ML estimates for materials that may not exist (not calculations).

Ga3Rh5O12 [C2/c] by ML-r2SCAN → static dielectric constant 12
Bi2CaSe4 [Imma, no. 74] by ML-r2SCAN and r2SCAN+rVV10 → static dielectric constant 51
HgAl2SiO6 [C2] by ML-PBEsol+U → static dielectric constant 10
Al3MgNa3F14 [F-43m, no. 216] by ML-r2SCAN → static dielectric constant 6.2
Si4ON5H [Pm] by ML-r2SCAN0 → static dielectric constant 5.8
CuBrO4·3H2O [P6_3mc, no. 186] by ML-r2SCAN and r2SCAN+rVV10 → static dielectric constant 6.5
AlCuGeTe4 [I-4, no. 82] by ML-r2SCAN and r2SCAN+rVV10 → static dielectric constant 14
PbCs4O4 [P-1, no. 2] by ML-r2SCAN → static dielectric constant 10
Ra6Bi6Sb2Mo3O29 [Cm] by ML-r2SCAN+U → static dielectric constant 26
ZnNiSn6Pt5O21 [C2] by ML-r2SCAN+U and PBEsol+U → static dielectric constant 16
Eu7Br2F12 [P-6] by ML-r2SCAN and HSE06 → static dielectric constant 10
TiSc2Sr2Ra4Ge5O21 [P-1, no. 2] by ML-r2SCAN → static dielectric constant 16